Estimates from a network trained on simulations:

Calculations on Ba3Pd2Al2 (P-4b2) with ML-r2SCAN yield an elastic shear modulus of 9.2 GPa.
With ML-r2SCAN+rVV10, we obtain for a-GeO2-Ta2O5-WO3 (35.9 mol% WO3 and 19.8 mol% Ta2O5, balance GeO2) (remark: a learned potential made the glass) a modulus of elasticity of 52.1 GPa.
Calculations on C8H16ZnO12 (P-1) with ML-r2SCAN+U+rVV10 yield an average electron effective mass of 5.8 m₀.
With ML-r2SCAN+rVV10, we obtain for bilayer Ni2SbTe2 (remark: this method failed a lab check) a work of adhesion of 0.423 J/m².